Approximate values from a learned model for known or invented materials

At the ML-r2SCAN+rVV10 level, Y₂Sc₂Pb₃Se [P2₁/c] shows a second-order elastic constant C11 of 112 GPa.
According to ML-r2SCAN meta-GGA, Cu3Al8 [C2/m] has a second-order elastic constant C11 of 179 GPa.
According to ML-r2SCAN meta-GGA, Pd₃C [I-4] has a second-order elastic constant C11 of 232 GPa.
According to ML-r2SCAN meta-GGA, ThGaVO [P4/nmm] has a second-order elastic constant C11 of 181 GPa.